# Estimates from a network trained on simulations for real and hypothetical materials

ML-HSE06 + SOC run on In₀.₈₁₂₅Al₀.₁₈₇₅As/In₀.₀₆₂₅Al₀.₈₇₅Ga₀.₀₆₂₅As heterojunction, strained to GaAs₀.₃₇₅P₀.₆₂₅ (001) (remark: this method failed a lab check) finished: band offset VBM(In₀.₈₁₂₅Al₀.₁₈₇₅As) − VBM(In₀.₀₆₂₅Al₀.₈₇₅Ga₀.₀₆₂₅As) = 0.64 eV
ML-HSE06 + SOC run on Al₀.₀₆₂₅Ga₀.₉₃₇₅As₀.₁₈₇₅Sb₀.₈₁₂₅/GaSb heterojunction, strained to GaSb (110) (remark: this method failed a lab check) finished: band offset VBM(Al₀.₀₆₂₅Ga₀.₉₃₇₅As₀.₁₈₇₅Sb₀.₈₁₂₅) − VBM(GaSb) = -0.07 eV
ML-HSE06 + SOC run on In₀.₅Ga₀.₅As/In₀.₀₆₂₅Al₀.₉₃₇₅As₀.₈₇₅Sb₀.₁₂₅ heterojunction, strained to GaSb (001) (remark: this method failed a lab check) finished: band offset VBM(In₀.₅Ga₀.₅As) − VBM(In₀.₀₆₂₅Al₀.₉₃₇₅As₀.₈₇₅Sb₀.₁₂₅) = 0.23 eV
ML-HSE06 + SOC run on AlP/In0.1875Ga0.8125P on GaAs(001) (remark: this method failed a lab check) finished: band offset VBM(AlP) − VBM(In₀.₁₈₇₅Ga₀.₈₁₂₅P) = -0.54 eV
ML-HSE06 + SOC run on Ge/In0.125Ga0.875As0.8125P0.1875 on Al0.5Ga0.5P(001) (remark: this method failed a lab check) finished: band offset VBM(Ge) − VBM(In₀.₁₂₅Ga₀.₈₇₅As₀.₈₁₂₅P₀.₁₈₇₅) = 0.67 eV
ML-HSE06 + SOC run on In₀.₁₈₇₅Ga₀.₈₁₂₅As/In₀.₆₂₅Al₀.₃₇₅P heterojunction, strained to In₀.₄₃₇₅Al₀.₅₆₂₅As (001) (remark: this method failed a lab check) finished: band offset VBM(In₀.₁₈₇₅Ga₀.₈₁₂₅As) − VBM(In₀.₆₂₅Al₀.₃₇₅P) = 0.62 eV
ML-HSE06 + SOC run on AlSb/In₀.₁₂₅Al₀.₈₇₅As₀.₁₂₅Sb₀.₈₇₅ heterojunction, strained to In₀.₆₂₅Al₀.₃₇₅As (001) (remark: this method failed a lab check) finished: band offset VBM(AlSb) − VBM(In₀.₁₂₅Al₀.₈₇₅As₀.₁₂₅Sb₀.₈₇₅) = 0.00 eV
ML-HSE06 + SOC run on In₀.₅Al₀.₅As₀.₅Sb₀.₅/GaAs₀.₃₁₂₅Sb₀.₆₈₇₅ heterojunction, strained to GaSb (001) (remark: this method failed a lab check) finished: band offset VBM(In₀.₅Al₀.₅As₀.₅Sb₀.₅) − VBM(GaAs₀.₃₁₂₅Sb₀.₆₈₇₅) = -0.44 eV
ML-HSE06 + SOC run on Al₀.₈₁₂₅Ga₀.₁₈₇₅Sb/Ga₀.₀₆₂₅Al₀.₉₃₇₅Sb heterojunction, strained to GaAs₀.₇₅Sb₀.₂₅ (001) (remark: this method failed a lab check) finished: band offset VBM(Al₀.₈₁₂₅Ga₀.₁₈₇₅Sb) − VBM(Ga₀.₀₆₂₅Al₀.₉₃₇₅Sb) = 0.06 eV
ML-HSE06 + SOC run on CdS/In0.0625Al0.9375Sb on In0.28Al0.72As(001) (remark: this method failed a lab check) finished: band offset VBM(CdS) − VBM(In₀.₀₆₂₅Al₀.₉₃₇₅Sb) = -2.00 eV
ML-HSE06 + SOC run on InAs₀.₇₅P₀.₂₅/MgS₀.₃₁₂₅Se₀.₆₈₇₅ heterojunction, strained to In₀.₃₁₂₅Ga₀.₆₈₇₅As (110) (remark: this method failed a lab check) finished: band offset VBM(InAs₀.₇₅P₀.₂₅) − VBM(MgS₀.₃₁₂₅Se₀.₆₈₇₅) = 2.09 eV
ML-HSE06 + SOC run on Zn₀.₁₈₇₅Cd₀.₈₁₂₅S/AlAs₀.₅₆₂₅Sb₀.₄₃₇₅ heterojunction, strained to In₀.₈₇₅Al₀.₁₂₅As (001) (remark: this method failed a lab check) finished: band offset VBM(Zn₀.₁₈₇₅Cd₀.₈₁₂₅S) − VBM(AlAs₀.₅₆₂₅Sb₀.₄₃₇₅) = -1.31 eV